Rough figures, taken from calculations and perturbed at random.

For reference, the approximate hybrid DFT (HSE06) metastable E_c − ε(0/-) for Sn on C's site next to Sn on C's site in C (Fd-3m) (remark: Sn_C–Sn_C(0) may not be converged) is 0.30 eV.
For the metastable ε(2+/+) − E_v for substitutional N on the O site next to substitutional N on the O site in B4 ZnO, the approximate hybrid DFT (HSE06) value is 1.51 eV.
For sample 15 of the Si/amorphous Ti0.50Si0.50 junction with Si replaced by Al at site 4 of the film (neighbour shell of 6 Ti and 2 Si), we find the approximate HSE06 + SOC segregation energy with respect to a bulk site to be -1.1 eV.
Result for GaAs/In0.125Ga0.875As on GaAs(001), approximate HSE06 + SOC level, CBO (In0.125Ga0.875As relative to GaAs): about -0.38 eV.
For Zn migration by the interstitial mechanism in Ge (Fd-3m, diamond-cubic, charge +2), we find the approximate hybrid DFT (HSE06) E_mig for 3D diffusion to be 0.52 eV.
Turning to F on O's site next to Ge on La's site in hexagonal La2O3 (P-3m1) (remark: the host may rearrange around F_O–Ge_La(-2)), the approximate PBE0 ε(0/2-) − E_v amounts to about 5.05 eV.
Our approximate DFT (r2SCAN) estimate of the ε(-/2-) − E_v for substitutional Mg on the Al site next to substitutional Mg on the Al site in wurtzite AlN is about 1.8 eV.
At the approximate hybrid DFT (HSE06) level, the association energy (energy cost of separating the pair) for Fermi energy at mid-gap for substitutional Ga on the Cd site next to H in an interstitial position in cubic CdTe is -0.5 eV.
